Compound & Symmetry & Case & Theory & Remark & Result \\
\hline
orthorhombic Ba$_4$Fe$_4$O$_{11}$ (001) surface & Amm2 & from the bulk band edges & ML-hybrid DFT (HSE06) & - & ionization potential 4.7 eV \\
In3TaTe4 & P-43m & Te vacancy & ML-DD-RSH-CAM & further charges may be stable & (0/−1) charge transition level above the VBM 1.2 eV \\
non-crystalline Ga–Te–S (10 at.% Ga, 53 at.% Te and 37 at.% S) & - & - & ML-r2SCAN+rVV10 & a learned potential made the glass & density ρ 4.7 g/cm3 \\
trigonal La$_2$O$_3$ (01$\bar{1}$1)/cubic LaAlO$_3$ (110) heterostructure & - & - & ML-r2SCAN+rVV10 with HSE06 band edges & - & VBO (La$_2$O$_3$ relative to LaAlO$_3$) 0.5 eV \\